1. CoAl/Si (111) Schottky contact, with interfacial B: ML-r²SCAN interface energy 0.8 J/m²
2. VPt2/GaAs (110) Schottky contact: ML-r²SCAN interface energy 0.8 J/m²
3. Ti5Sn3/ZnS (110) Schottky contact: ML-r²SCAN interface energy -0.2 J/m²
4. VPt2/ZnSe (001) Schottky contact: ML-r²SCAN interface energy 1.4 J/m²
5. Fe3Ge/Ge (001) Schottky contact: ML-r²SCAN interface energy 2.1 J/m²
6. Pd5In3/CdZnTe2 (110) Schottky contact: ML-r²SCAN interface energy 0.7 J/m²
7. CrB/Si (110) Schottky contact, with interfacial Al: ML-r²SCAN interface energy 1.3 J/m²
8. Ti5Sn3/GaN (0001) Schottky contact: ML-r²SCAN interface energy -0.2 J/m²
9. PtGa2/InGaAs2 (001) Schottky contact: ML-r²SCAN interface energy 0.9 J/m²
10. PtAl2 on AlN(000-1): ML-r²SCAN interface energy 2.0 J/m²
11. Er3Si5 on BP(110): ML-r²SCAN interface energy 0.8 J/m²
12. Sb/N-terminated diamond (111) Schottky contact: ML-r²SCAN interface energy 3.8 J/m²
13. ScAs/GaAs (110) Schottky contact: ML-r²SCAN interface energy 0.8 J/m²
14. HfGe2/Si (001) Schottky contact: ML-r²SCAN interface energy 0.7 J/m²
15. VPt2/3C-SiC (110) Schottky contact: ML-r²SCAN interface energy 1.7 J/m²
16. Ta2B/Si (110) Schottky contact, with interfacial S: ML-r²SCAN interface energy 0.8 J/m²